{"compound": "Zr3AuC2", "space_group": "P63/mmc", "method": "ML-r2SCAN", "imaginary part of the dielectric constant due to interband transitions at 3 eV": 12}
{"compound": "Mg2Ir5AlSi2", "space_group": "No. 127", "method": "ML-r2SCAN", "imaginary part of the dielectric constant due to interband transitions at 3 eV": 10}
{"compound": "Ti2Ga3NiSn2", "space_group": "No. 99", "method": "ML-r2SCAN", "imaginary part of the dielectric constant due to interband transitions at 3 eV": 21}
{"compound": "Mg3Mn2AlCrCo5", "space_group": "No. 123", "method": "ML-r2SCAN", "imaginary part of the dielectric constant due to interband transitions at 3 eV": 18}
{"compound": "LaHf3Zn8Ga4Rh", "space_group": "R3m", "method": "ML-r2SCAN", "imaginary part of the dielectric constant due to interband transitions at 3 eV": 17}
{"compound": "LaNi3PdB", "space_group": "No. 191", "method": "ML-r2SCAN", "imaginary part of the dielectric constant due to interband transitions at 3 eV": 14}
{"compound": "BaSi8Mg4", "space_group": "No. 40", "method": "ML-r2SCAN", "imaginary part of the dielectric constant due to interband transitions at 3 eV": 20}
{"compound": "YRu2Si2B", "space_group": "P4/mmm", "method": "ML-r2SCAN", "imaginary part of the dielectric constant due to interband transitions at 3 eV": 12}